Q: What does ML-r²SCAN give for LaSiNiSn₆C₂ [F4̄3m, no. 216]?
A: The shear modulus is 39.0 GPa.

Task: estimate the ML-r²SCAN result for Co₃Ti₄ [Immm, no. 71].
Answer: shear modulus 79 GPa

Q: What does ML-r²SCAN give for Ba₂AgRhO₆ [Fmm2, no. 42]?
A: The shear modulus is 30.9 GPa.

Q: What does ML-r2SCAN+rVV10 give for SrCaCd(SO₄)F₄ [I4̄m2, no. 119]?
A: The shear modulus is 28.3 GPa.